# Values estimated by a neural network (not calculations)

We ran ML-DFT (r2SCAN) on GdTaGe [P4/nmm] and found that its shear modulus is 57 GPa.

When CdC2Br2 [P-3m1] is calculated with ML-DFT (r2SCAN), the shear modulus is 19 GPa.

When Y₃Hf₄Ni₂OsPt₂ [P4mm] is calculated with ML-DFT (r2SCAN), the phonon-limited resistivity at 300 K is 30 μΩ cm.

We ran ML-r²SCAN+rVV10 on Te₁₀Pt₃RhAu₃ [R-3m] and found that its energy of formation is -0.2 eV/atom.

When R-3m Bi4Se3(0001) on Pm-3m SrZrO3(110) is calculated with ML-r²SCAN+rVV10 with HSE06 band edges (remark: this method failed a lab check), the electron barrier is 2.2 eV.

When Pt₃Ir₂GeB₃ [Pmmn] is calculated with ML-DFT (r2SCAN), the energy of formation is -0.2 eV/atom.

When the Ti(0001)/CaO(001) interface is calculated with ML-r²SCAN+rVV10 (remark: this method failed a lab check), the work of separation is 1.4 J/m².

We ran ML-DFT (r2SCAN) on Pd₃PtIn₂Te₆(01-12) [P-3m1] and found that its surface energy is 0.4 J/m2.

We ran ML-DFT (r2SCAN) on BaZrTaTiAl₂Pd₂ [P2₁/m] and found that its plasma frequency is 2.4 eV.

We ran ML-DFT (r2SCAN) on Sr₂Bi₂O₂S₃ [C2/m] and found that its bulk modulus is 47 GPa.

When ZnTiSb₂O₈ [P2/c] is calculated with ML-hybrid DFT (HSE06), the estimated band gap is 4.0 eV.

When LaCuOS [P21] is calculated with ML-DFT (r2SCAN), the mean electron mass is 0.9 m_e.